Values estimated by a neural network for real and hypothetical materials:

[ML-r²SCAN] MnPt₅Sc₂ (I4/mmm): rms Fermi velocity ⟨v_F²⟩^(1/2) = 4.8 ×10⁵ m/s
[ML-r2SCAN+rVV10] P63/mmc MoS2(0001) on F-43m InAs(110): interface dipole potential step ΔV = 0.2 eV
[ML-r²SCAN] Zr₇Mn₄SiAgIr (Amm2): C44 = 51 GPa
[ML-r²SCAN] Lu₄NbBi₃P (P4̄2m): C13 = 45 GPa